Estimates for ideal, clean interfaces

We ran ML-r²SCAN+rVV10 on P-6m2 MoP(10-11) on Fd-3m LaRu2(111) and found that its ideal work of separation is 2.8 J m⁻².

When ZrSi2-type HfGe2 (021) on zinc-blende ZnTe (110) is calculated with ML-r²SCAN+rVV10 (remark: this method failed a lab check: work of separation), the ideal work of separation is 0.5 J m⁻².

We ran ML-r²SCAN+rVV10 on orthorhombic SrNbO3 (100) on tetragonal InGaP2 (100) [zincblende (110)] (remark: this method failed a lab check: work of separation) and found that its ideal work of separation is 1.4 J m⁻².

We ran ML-r²SCAN+rVV10 on I41md TaAs(001) on F-43m GaSb(100) (remark: this method failed a lab check: work of separation) and found that its ideal work of separation is 3 J m⁻².